Estimates for ideal, clean interfaces

ThN (100) (Fm$\bar{3}$m)/BaNb$_{4}$O$_{6}$ (001) (P4/mmm) stack by ML-r²SCAN+rVV10 → work of separation (WoS) 2.2 J/m²
ScB$_{12}$ (111) (Fm$\bar{3}$m)/In (101) (I4/mmm) stack by ML-r²SCAN+rVV10 → work of separation (WoS) 1.6 J/m²
Bi (0001) (R$\bar{3}$m)/GaS (0001) (P6$_{3}$/mmc) stack by ML-r²SCAN+rVV10 (remark: this method failed a lab check: work of separation) → work of separation (WoS) 0.2 J/m²
PdCoO$_{2}$ (0001) (R$\bar{3}$m)/V$_{3}$Ge (110) (Pm$\bar{3}$n) stack by ML-r²SCAN+rVV10 → work of separation (WoS) 5.6 J/m²
Sn (100)–Mo-terminated Mo$_{3}$Si (110) interface by ML-r²SCAN+rVV10 (remark: this method has passed no lab check, and failed one on pairs that react) → interfacial cleavage energy 3.1 J/m²
Ho (10$\bar{1}$0) (P6$_{3}$/mmc)/Zr (10$\bar{1}$1) (P6$_{3}$/mmc) stack by ML-r²SCAN+rVV10 → work of separation (WoS) 2.9 J/m²
R-3m MoB2(10-14) on Fm-3m TiN(100) by ML-r²SCAN+rVV10 → work of separation (WoS) 2.4 J/m²
Fm-3m Au(111) on P63/mmc Be(10-10) by ML-r²SCAN+rVV10 → work of separation (WoS) 2.8 J/m²
PdCu$_{3}$ (111) (Pm$\bar{3}$m)/KF (100) (Fm$\bar{3}$m) stack by ML-r²SCAN+rVV10 (remark: this method failed a lab check: work of separation) → work of separation (WoS) 0.3 J/m²
ThN (100) (Fm$\bar{3}$m)/Li$_{2}$ZrF$_{6}$ (10$\bar{1}$1) (P$\bar{3}$1m) stack by ML-r²SCAN+rVV10 (remark: this method failed a lab check: work of separation) → work of separation (WoS) 0.9 J/m²
Pm-3m Fe4N(100) on Im-3m Mo(111) by ML-r²SCAN+rVV10 → work of separation (WoS) 5 J/m²
YRh$_{2}$ (110) (Fd$\bar{3}$m)/TiO$_{2}$ (101) (I4$_{1}$/amd) stack by ML-r²SCAN+rVV10 (remark: this method failed a lab check: work of separation) → work of separation (WoS) 1.9 J/m²